Estimates from a network trained on simulations for real and hypothetical materials:

| Crystal | Space group | Case | Method | Remark | Result |
|---|---|---|---|---|---|
| As2 K2 O8 Sn1 | P-3, No. 147 | - | ML-r2SCAN | - | estimated bandgap 3.84 eV |
| Be1 Na1 S2 | Cm, No. 8 | - | ML-r2SCAN | - | K0 37.3 GPa |
| Ga1 N9 Si6 | Fd-3m, No. 227 | substitutional C on the N site | ML-HSE06 | further charges may be stable | (-/0) acceptor level above the valence band 1.48 eV |
| a-Al2O3 with a crystalline Al3WC4 metal gate, interfacial oxygen 2 nm⁻² | - | - | ML-r2SCAN | a learned potential made the glass | work of separation with slabs frozen at the interface geometry 2.69 J/m^2 |
| amorphous Mg35Co27Sr26Si12 oxide | - | - | an ML model of a learned potential | - | density 3.68 g/cm^3 |
| Ag1 Fe1 O8 S2 (10-1) surface | C2/m, No. 12 | - | ML-r2SCAN+U | - | surface energy per unit area 0.39 J/m^2 |
| LaAl0.5Lu0.5O3/KTaO3 on LaInO3(001) | - | - | an ML model of a dielectric-dependent hybrid + SOC | this method failed a lab check | conduction band discontinuity ΔEc (positive if higher in the second layer) -2.93 eV |
| germanium dioxide | P42/mnm, No. 136 | substitutional Cl on the O site | ML-HSE06 | further charges may be stable | (-/0) acceptor level above the valence band 3.97 eV |
| Be1 Se3 Zn2 | Cmc21, No. 36 | - | ML-r2SCAN+rVV10 | - | K0 72 GPa |
| Al4 Cd3 Ga2 Ge3 N12 | Pnma, No. 62 | - | ML-r2SCAN+rVV10 | - | estimated bandgap 2.03 eV |
| HfTa3Si2 | Pmc21 | - | ML-r2SCAN | - | modulus of elasticity in shear 110 GPa |
| SiGe (46.875% Ge)/SiGe (65.625% Ge) heterostructure grown on Ge(001) | - | - | ML-HSE06 + SOC | this method failed a lab check | valence band discontinuity ΔEv (positive if higher in the first layer) -0.10 eV |
| P-3m1 MgCl2 (0001)/P41212 SiO2 (001) interface | - | - | ML-r2SCAN+rVV10 | this method failed a lab check | work of separation W_sep 0.48 J/m^2 |
| Zn0.625Mg0.375S0.9375Te0.0625/GaAs heterostructure grown on AlAs0.875Sb0.125(001) | - | - | ML-HSE06 + SOC | this method failed a lab check | valence band discontinuity ΔEv (positive if higher in the first layer) -1.33 eV |
| natisite-type Li2TiGeO5 | - | - | ML-r2SCAN | - | formation energy per atom -2.53 eV/atom |
| C in Mo at 850 K | - | - | ML-r2SCAN | - | grain boundary segregation free energy -2.20 eV |
| ZnGeN2 | Pna21 | Li on Zn's site | ML-r2SCAN with HSE06 band edges | further charges may be stable | (-/0) acceptor level above the valence band 0.44 eV |
| Al4 La3 Si6 | P-3m1, No. 164 | Si diffusion via vacancies, path: the easiest | ML-r2SCAN on a learned potential's paths | - | migration barrier 0.87 eV |
| F6 O1 P1 Sb1 | P21, No. 4 | - | ML-HSE06 | - | estimated bandgap 6.46 eV |
| a-ZrO2–BaO (66 mol% ZrO2, 34 mol% BaO) | - | - | ML-r2SCAN with HSE06's shift | a learned potential made the glass; this method failed a lab check | estimated Tauc optical gap 5.23 eV |
| Au2 Ba1 Zn5 | Immm, No. 71 | - | ML-r2SCAN | - | plasma energy 5.30 eV |
| Ge1 Zn15 (11-20) surface | P-6m2, No. 187 | - | ML-r2SCAN | - | surface energy per unit area 0.64 J/m^2 |
| Sb (0001)/monolayer MoS2 junction | - | - | ML-r2SCAN+rVV10 with HSE06 band edges | this method failed a lab check | n-type barrier height 0.21 eV |
| Cu3 P10 Re3 Ta3 | P-421m, No. 113 | - | ML-r2SCAN | - | estimated bandgap 0.00 eV |